Migration of the Ni interstitial in Ni7ZnAs2 [I4/mmm, tetragonal] (path: the easiest) was studied in ML-r²SCAN on a learned potential's paths, where its migration barrier equals 0.60 eV.
Migration of the O vacancy in Lu6WO12 [R-3, rhombohedral] (ion charge: -2, path: the easiest) was studied in ML-r²SCAN on a learned potential's paths, where its migration barrier equals 1.05 eV.
Within ML-r²SCAN on a learned potential's paths, Si migration by the vacancy mechanism in Nb15Si2C4 [Pbam] (path: the easiest) is found to have a migration barrier of 2.44 eV.
Migration of the Te interstitial in Sb2Te3 [C2/m, monoclinic] (path: the easiest) was studied in ML-r²SCAN+rVV10 on a learned potential's paths, where its migration barrier equals 0.22 eV.
Within ML-HSE06 on a learned potential's paths, migration of the Mn vacancy in MnB9N [R-3m, rhombohedral] (ion charge: 2, path: the easiest) is found to have a migration barrier of 2.16 eV.
Within ML-r²SCAN on a learned potential's paths, Ir migration by the interstitial mechanism in Ir3Pt [P4/mmm] (path: the easiest) is found to have a migration barrier of 0.82 eV.
Within ML-r²SCAN on a learned potential's paths, migration of the Al vacancy in Li2AlB2 [R-3m, rhombohedral] (path: the easiest) is found to have a migration barrier of 1.19 eV.
Within ML-r²SCAN on a learned potential's paths, Zr migration by the vacancy mechanism in Zr5Ga3 [P-31m] (path: the easiest) is found to have a migration barrier of 0.86 eV.
Within ML-HSE06 on a learned potential's paths, O migration by the vacancy mechanism in SnGePb6O16 [P3] (charge: -2, path: the easiest) is found to have a migration barrier of 0.84 eV.
Within ML-r²SCAN on a learned potential's paths, migration of the C interstitial in C16H18O4 [P2_1/c, monoclinic] (ion charge: 1, path: the easiest) is found to have a migration barrier of 0.78 eV.
Migration of the Sr vacancy in Sr3Mg2 [R-3, rhombohedral] (path: the easiest) was studied in ML-r²SCAN on a learned potential's paths, where its migration barrier equals 0.35 eV.
Within ML-r²SCAN on a learned potential's paths, migration of the Cr vacancy in Rb2CrSe3 [C2/c, monoclinic] (ion charge: 2, path: the easiest) is found to have a migration barrier of 1.17 eV.
Cu migration by the vacancy mechanism in Cu2CTe3 [C2/m] (path: the easiest) was studied in ML-r²SCAN on a learned potential's paths, where its migration barrier equals 0.64 eV.
Migration of the O vacancy in NaUTaO6 [Pnma, orthorhombic] (ion charge: -2, path: the easiest) was studied in ML-r²SCAN on a learned potential's paths, where its migration barrier equals 0.57 eV.
Within ML-r²SCAN+U on a learned potential's paths, migration of the O interstitial in pyrochlore Lu2Mn2O7 (path: the easiest) is found to have a migration barrier of 1.08 eV.
Within ML-r²SCAN on a learned potential's paths, Ti migration by the interstitial mechanism in Ti5Zn3Ni [P63/mcm] (path: the easiest) is found to have a migration barrier of 0.30 eV.
Migration of the Pt vacancy in Pt8Al [I4/mmm, tetragonal] (path: the easiest) was studied in ML-r²SCAN on a learned potential's paths, where its migration barrier equals 1.36 eV.
Within ML-HSE06 on a learned potential's paths, migration of the O vacancy in NiHfO3 [R3c, rhombohedral] (ion charge: -2, path: the easiest) is found to have a migration barrier of 0.93 eV.
Ca migration by the vacancy mechanism in Ca5Sn2As6 [Pbam] (charge: 2, path: the easiest) was studied in ML-HSE06 on a learned potential's paths, where its migration barrier equals 0.55 eV.
Migration of the Y interstitial in Y2FeC2 [C2/m, monoclinic] (path: the easiest) was studied in ML-r²SCAN on a learned potential's paths, where its migration barrier equals 0.97 eV.
Migration of the Mg vacancy in MgSb2O6 [Pbcn, orthorhombic] (ion charge: 2, path: the easiest) was studied in ML-HSE06 on a learned potential's paths, where its migration barrier equals 2.47 eV.
Migration of the Si vacancy in LaY3Si4C24 [P-1, triclinic] (path: the easiest) was studied in ML-r²SCAN on a learned potential's paths, where its migration barrier equals 1.57 eV.
Sn migration by the interstitial mechanism in Mg2Sn [Fm-3m] (path: the easiest) was studied in ML-r²SCAN on a learned potential's paths, where its migration barrier equals 1.08 eV.
Within ML-HSE06 on a learned potential's paths, migration of the Ba interstitial in Ba2AgAsTe [P6_3/mmc, hexagonal] (ion charge: 3, path: the easiest) is found to have a migration barrier of 0.71 eV.
Within ML-r²SCAN on a learned potential's paths, In migration by the vacancy mechanism in In7AlN8 [Cm] (charge: 3, path: the easiest) is found to have a migration barrier of 1.63 eV.
Migration of the Te interstitial in Ca5TeW4SeS11 [Pc, monoclinic] (ion charge: 1, path: the easiest) was studied in ML-HSE06 on a learned potential's paths, where its migration barrier equals 0.43 eV.
Within ML-r²SCAN on a learned potential's paths, Mo migration by the interstitial mechanism in GdBe7Mo21Au [Fmmm] (path: the easiest) is found to have a migration barrier of 0.55 eV.
Within ML-r²SCAN on a learned potential's paths, migration of the Rb vacancy in Rb3NiO3 [P2_1/c, monoclinic] (ion charge: 2, path: the easiest) is found to have a migration barrier of 0.47 eV.
Migration of the Rh vacancy in RhSn [P6/mmm, hexagonal] (path: the easiest) was studied in ML-r²SCAN on a learned potential's paths, where its migration barrier equals 1.99 eV.
Migration of the Sn vacancy in NASICON-type RbSn2(PO4)3 (ion charge: 2, path: the easiest) was studied in ML-r²SCAN on a learned potential's paths, where its migration barrier equals 2.36 eV.
Within ML-HSE06 on a learned potential's paths, migration of the Ba vacancy in Ba3ZnTa2O9 [P6_3/mmc, hexagonal] (ion charge: 2, path: the easiest) is found to have a migration barrier of 2.96 eV.
Within ML-r²SCAN on a learned potential's paths, migration of the Sr vacancy in SrMg11Al [C2/m, monoclinic] (path: the easiest) is found to have a migration barrier of 1.61 eV.